1L-InSe on a CoSi2(111) electrode
functional: ML-r2SCAN+rVV10
unrelaxed work of separation W_sep: 0.3 J/m²

Ba2InVO5 (Ima2)
functional: ML-r2SCAN+U
bulk modulus: 103 GPa

Rb5ZnGeBr3 (No. 123)
functional: ML-r²SCAN
rigidity modulus: 7 GPa

cubic KF(100)/SiO2(110) [I-42d] interface
functional: ML-r2SCAN+rVV10 with HSE06 band edges
valence band offset (film relative to the substrate): 0.9 eV

V2CuRh9 (No. 123)
functional: ML-r²SCAN
ΔH_f: -0.3 eV atom⁻¹

Hf2ON2 (No. 1), S substitutional on N (S_N), in the growth that favours it most
functional: ML-r2SCAN with HSE06 band edges
remark: further charges may be stable
formation energy ΔE_f with the Fermi level at the center of the bandgap: 1.7 eV

ZrPd15Sn4 (P4/mmm), (221) surface
functional: ML-GGA-PBEsol
surface energy per unit area: 1.7 J/m²

HgAl8B14 (No. 187)
functional: ML-r²SCAN
rigidity modulus: 80 GPa

amorphous SiO2/HfO2 with an oxide layer of Nb, at 3.6×10¹⁴ cations/cm²
functional: ML-r²SCAN
remark: a learned potential made the glass; this method failed a lab check; the HfO2 is largely crystalline
threshold-voltage change (ΔV_TH): -0.24 V

trigonal BaZnO2(10-12)/tetragonal CuGaS2(110) interface
functional: ML-r2SCAN+rVV10 with HSE06 band edges
valence band offset (film relative to the substrate): -1.5 eV

Sc2PdPt (No. 123)
functional: ML-r²SCAN
ħω_p: 6.6 eV

Ti4Fe2Re2WO18 (No. 14)
functional: ML-r2SCAN+U
rigidity modulus: 103 GPa

InAs/In0.375Al0.625As0.625Sb0.375 interface on a (001) GaSb substrate
functional: ML-HSE06 + spin-orbit coupling
remark: this method failed a lab check
conduction band offset (second layer relative to the first layer): 0.9 eV

Na3Ba(O2)4 (No. 69)
functional: ML-HSE
estimated energy gap: 0.1 eV

Bi2Sn2S5 (No. 11)
functional: ML-r2SCAN+rVV10
rigidity modulus: 17 GPa

YMgInS4 (No. 91)
functional: ML-r2SCAN+rVV10
hole effective mass: 1.4 m₀

Ti4Ag2PdSe9 (No. 143), at 300 K
functional: ML-r²SCAN
phonon thermal conductivity of the isotopically pure crystal: 0.8 W/mK

calcium selenate (CaSeO4) (No. 140), (111) face
functional: ML-r²SCAN
ionization energy: 7.6 eV

Pt2SnO6 (C2/m)
functional: ML-r²SCAN
hole effective mass: 2.7 m₀

CuRe3Tc2W6 (P42/mmc), Tc migration by the interstitial mechanism, path: the easiest
functional: ML-r2SCAN on a learned potential's paths
migration barrier E_m: 0.6 eV

MgCd2Te3 (No. 9), Li substitutional on Mg (Li_Mg)
functional: ML-r2SCAN with HSE06 band edges
remark: further charges may be stable
acceptor ionization energy (-1/0): 0.2 eV

La4RhPd2 (No. 8), (20-1) face
functional: ML-r²SCAN
surface energy per unit area: 0.7 J/m²

crystalline Ni3Cd/a-HfO2
functional: ML-r²SCAN
remark: a learned potential made the glass
unrelaxed work of separation: 1.2 J/m²

amorphous As30Ge9Se61
functional: an ML model of a learned potential
ρ_mass: 4.1 g/cm³

BaCa7Cr8O32 (P1)
functional: ML-r²SCAN
rigidity modulus: 31 GPa

RbK3H4 (No. 139)
functional: ML-r²SCAN
bulk modulus: 14 GPa

Al4Ga8O15(AsO4)2 (No. 150)
functional: ML-r2SCAN+rVV10
rigidity modulus: 71 GPa

SrNi4B (Pnma), Ni and Sr on each other's sites, charge: 0
functional: ML-r²SCAN
formation energy of a close antisite pair: 3.4 eV

Ba2HoInTe5 (No. 36)
functional: ML-r2SCAN+rVV10
average electron effective mass: 0.26 m₀

Hf2WPd (P4/mmm)
functional: ML-r²SCAN
ΔH_f: -0.4 eV atom⁻¹

Ru4Pt (No. 166)
functional: ML-r²SCAN
ΔH_f: 0.0 eV atom⁻¹

tetragonal Ni3P(101)/trigonal BaMg2Bi2(10-11) interface
functional: ML-r2SCAN+rVV10 with HSE06 band edges
remark: this method failed a lab check
E_c − E_F at the interface: 0.5 eV